Approximate values from a learned model for known or invented materials (not first-principles results)

Calculations on V(O) in cubic Sr2PdHfO6 in No. 225 with ML-r2SCAN with HSE06 band edges (remark: further charges may be stable) yield a (1+/0) CTL above the VBM of 1.91 eV.

With ML-r²SCAN, we obtain for CaAg on InGaAs2(001) an interface energy per unit area of -1.28 J m⁻².

With ML-r2SCAN+rVV10 with HSE06 band edges, we obtain for Pd5B2(100) on a TmOI(001) substrate, coincidence cell 2 (remark: this method failed a lab check; 4f levels left out) an electron barrier height of 1.17 eV.

With ML-r²SCAN, we obtain for melt-quenched amorphous Si0.64La0.36OxNy (N/(N+O) = 0.48) (remark: a learned potential made the glass) a dielectric constant κ (static) of 14.7.

With ML-HSE06, we obtain for Bi2Zr6O15 in I4/m an optical dielectric constant of 4.97.

With ML-r²SCAN, we obtain for triclinic Ac2Al3TlW2O14 in No. 2 a m_h* of 5.6 m_0.

Calculations on monoclinic C8H3La2Br4MnO3 in No. 15 with ML-r2SCAN+rVV10 yield an average electron effective mass of 19.5 m_0.

With ML-r²SCAN, we obtain for cubic ordered SrPt2Ga1.5Al0.5 in No. 221 a predicted bandgap of 0.00 eV.

With ML-r2SCAN+rVV10, we obtain for the (001) facet of tetragonal Ba5CuTe3As5 in No. 121 (from the bulk band edges) an ionisation energy of 4.12 eV.

Calculations on HfW2(110) on a Cs2PbCl6(110) substrate with ML-r2SCAN+rVV10 with HSE06 band edges (remark: this method failed a lab check) yield an electron barrier height of -0.21 eV.

Calculations on a-HfO2 with a HfTl overlayer with ML-r²SCAN (remark: a learned potential made the glass) yield a work of separation W_sep without relaxation of 1.70 J m⁻².

With ML-r²SCAN, we obtain for trigonal Sr4Nb2O9 in No. 164 a predicted bandgap of 3.96 eV.